Machine-learning estimates, not calculations

With surrogate HSE06, we obtain for a Fe interstitial beside a Li atom occupying a Hf site in monoclinic HfO2 a binding energy (positive if they attract) (Li_Hf(-3) + Fe_i(+2) → Li_Hf–Fe_i(-1)) of 2.96 eV.
With surrogate HSE06, we obtain for the Fe_i defect in the first coordination shell of Ge substituting for Al in sapphire (Al2O3) an energy released by the reaction Ge_Al(+1) + Fe_i(+3) → Ge_Al–Fe_i(+4) of -1.42 eV.
Calculations on the 1NN complex of Ga at a site normally held by Al with the Cl_i defect in wurtzite AlN with estimated HSE06 yield a binding energy (attraction positive) for Ga_Al(0) + Cl_i(0) → Ga_Al–Cl_i(0) of 0.15 eV.
Calculations on a single N interstitial and interstitial F side by side in wurtzite BeO in P63mc with ML-estimated HSE06 yield a charge-conserving binding energy for F_i(-1) + N_i(-3) → F_i–N_i(-4) of -0.32 eV.
With ML-predicted HSE06, we obtain for interstitial Cr as a nearest neighbour of one Ga atom in an interstitial position in β-Ga2O3 in C2/m a binding energy (positive if they attract) (Cr_i(0) + Ga_i(+1) → Cr_i–Ga_i(+1)) of 0.84 eV.
Calculations on the Sc-on-Si substitution as a nearest neighbour of the Be interstitial in diamond cubic Si in Fd-3m with ML-HSE06 yield a complex binding energy, Sc_Si(-1) + Be_i(0) → Sc_Si–Be_i(-1) of 0.52 eV.
Calculations on a nearest-neighbor pair of a Sc atom occupying a Si site and a Lu_Si substitution in α-quartz SiO2 with ML-estimated HSE06 yield a pair binding energy for a Fermi level at the valence band's top of 1.02 eV.
With ML-HSE06, we obtain for the As_C-As_Si pair in 4H-SiC a binding energy of the complex formed via As_C(+1) + As_Si(+1) → As_C–As_Si(+2) of -0.53 eV.
Calculations on a single O vacancy and Na at an interstitial site on neighbouring sites in monoclinic ZrO2 with surrogate HSE06 yield a binding energy at E_F = mid-gap of -0.09 eV.
Calculations on a nearest-neighbor pair of tungsten in place of one silicon atom and a phosphorus atom occupying a nitrogen site in sinoite (Si2N2O) with surrogate HSE06 yield a reaction energy gain for P_N(0) + W_Si(-2) → P_N–W_Si(-2) of 1.07 eV.
With surrogate HSE06, we obtain for a single W atom replacing Hf and substitutional Na on the Hf site on neighbouring sites in HfZrO4 in Pc (an ordered alloy) a binding energy of the pair in charge state -2 of 0.74 eV.
Calculations on a Na interstitial beside Nb replacing a Mo atom in 2H-MoS2 with estimated HSE06 yield a binding energy with pair and constituents neutral of 1.82 eV.
Calculations on substitutional Mg on the Si sublattice paired with a Na interstitial in β-Si3N4 in P63/m with ML-HSE06 yield a binding energy (positive if they attract) (Mg_Si(-2) + Na_i(+1) → Mg_Si–Na_i(-1)) of 1.58 eV.
Calculations on the nearest-neighbour pair of the Y-on-Ga substitution and a single In vacancy in In0.5Ga0.5As, with In and Ga in alternate (001) planes (the real alloy is mostly random) with ML-estimated HSE06 yield a binding energy (positive if they attract) (between neutral defects) of 0.52 eV.
With estimated HSE06, we obtain for Cd on B's site next to O on N's site in hexagonal BN a reaction energy gain for Cd_B(-1) + O_N(+1) → Cd_B–O_N(0) of 3.1 eV.
Calculations on Fe on Ga's site next to interstitial Ni in wurtzite GaN with ML-predicted HSE06 yield a binding energy (positive if they attract) (Fe_Ga(0) + Ni_i(0) → Fe_Ga–Ni_i(0)) of 0.52 eV.
Calculations on a nearest-neighbor pair of a Mg atom occupying an In site and an Ag atom occupying an In site in zinc-blende InP with ML-HSE06 yield a charge-conserving binding energy for Ag_In(-1) + Mg_In(-1) → Ag_In–Mg_In(-2) of -0.15 eV.
With ML-predicted HSE06, we obtain for a complex of magnesium at an indium site and niobium replacing an indium atom in bixbyite In2O3 a complex binding energy with E_F at the conduction band's bottom of 0.91 eV.
With ML-predicted HSE06, we obtain for interstitial Be next to interstitial Co in diamond a binding energy (positive if they attract) (Be_i(+1) + Co_i(+1) → Be_i–Co_i(+2)) of -0.82 eV.
With surrogate HSE06, we obtain for Fe occupying one Ga site with the B-on-Ga substitution as its nearest neighbour in zinc-blende GaAs a reaction energy gain for B_Ga(0) + Fe_Ga(-1) → B_Ga–Fe_Ga(-1) of 0.02 eV.
With ML-predicted HSE06, we obtain for F on Ge's site next to P on Ge's site in zinc-blende SiGe in F-43m (an ordered alloy) a reaction energy gain for F_Ge(-1) + P_Ge(+1) → F_Ge–P_Ge(0) of 0.92 eV.
With estimated HSE06, we obtain for the Hf_La-Hf_La complex in hexagonal La2O3 in P-3m1 a neutral-state association energy of 0.53 eV.